| Compound | Space group | Method | Result |
|---|---|---|---|
| triclinic C₁₂H₄₄Cl₆N₆O₄ | P-1, no. 2 | ML-r2SCAN+U | estimated energy band gap 5.57 eV |
| LaGa₂ contact to beryllium telluride (001) | - | ML-DFT (r2SCAN) | interfacial energy per unit area (γ_int) -0.36 J/m² |